Surrogate-model predictions for materials that may not exist (not simulated directly)

Formula, Theory, Remark, Electron barrier from the first layer into the second [eV]
β-Al1.5In0.25Ga0.25O3/β-Al0.5In0.5GaO3 on β-In0.5Ga1.5O3(001), an ML model of a dielectric-dependent hybrid with spin–orbit coupling, this method failed a lab check, -0.74
"junction between β-AlIn₀.₅Ga₀.₅O₃ and β-(Al₀.₂₅Ga₀.₇₅)₂O₃, (2̄01) orientation, at the in-plane lattice constant of β-Al₁.₅Ga₀.₅O₃", an ML model of a dielectric-dependent hybrid with spin–orbit coupling, this method failed a lab check, 0.24